Surrogate-model predictions

| crystal | symmetry | system | theory | remark | (+1/-1) level measured from the valence band maximum [eV] |
|---|---|---|---|---|---|
| zinc-blende GaAs | F-43m | nearest-neighbor pair of zinc on the gallium site and fluorine on the arsenic site | surrogate HSE06 | shallow levels aren't counted | 1.06 |